Estimates from a network trained on simulations for materials that may not exist (not calculations)

crystal	space group	case	theory	heat-capacity-weighted anharmonic phonon linewidth as a percentage of frequency
ytterbium oxybromide	R-3m, rhombohedral	at 300 K	ML-r2SCAN+rVV10	1.00
Zn₂SnF₈	C2/m, monoclinic	at 300 K	ML-DFT-r2SCAN	4.61
Na₃TaSe₄	P-42₁c, tetragonal	at 300 K	ML-DFT-r2SCAN	7.31
potassium lutetium sulfide	P6₃/mmc, hexagonal	at 300 K	ML-r2SCAN+rVV10	1.39
Ba₃In₂RhO₉	P-3m1, trigonal	at 300 K	ML-r2SCAN+U	3.40
PrYSeO2	P-3m1	at 300 K	ML-DFT-r2SCAN	1.17
MgAlPSe	R3m, rhombohedral	at 300 K	ML-DFT-r2SCAN	0.52
La2Si6MoAs4O24	P-3c1	at 300 K	ML-DFT-r2SCAN	2.57